Estimates for ideal, clean interfaces

When a Mg (0001)/Si (110) stack is calculated with surrogate r2SCAN+rVV10 (remark: this method failed a lab check: work of separation), the interfacial work of separation is 1.9 J m⁻².